{"formula": "O-doped Ag at 600 K", "xc": "ML-r2SCAN meta-GGA", "free energy of segregation to grain boundaries [eV]": -0.36}
{"formula": "Se-doped Cu at 500 K", "xc": "ML-r2SCAN meta-GGA", "free energy of segregation to grain boundaries [eV]": -0.83}
{"formula": "Ca-doped Al at 400 K", "xc": "ML-r2SCAN meta-GGA", "free energy of segregation to grain boundaries [eV]": -1.14}
{"formula": "In in an hcp Co matrix (T = 650 K)", "xc": "ML-r2SCAN meta-GGA", "free energy of segregation to grain boundaries [eV]": -0.59}
{"formula": "Co-doped Ru at 500 K", "xc": "ML-r2SCAN meta-GGA", "free energy of segregation to grain boundaries [eV]": -0.33}
{"formula": "B-doped Mo at 550 K", "xc": "ML-r2SCAN meta-GGA", "free energy of segregation to grain boundaries [eV]": -2.96}
{"formula": "P-doped Co at 500 K", "xc": "ML-r2SCAN meta-GGA", "free energy of segregation to grain boundaries [eV]": -0.89}
{"formula": "I in Cu at 400 K", "xc": "ML-r2SCAN meta-GGA", "free energy of segregation to grain boundaries [eV]": -1.32}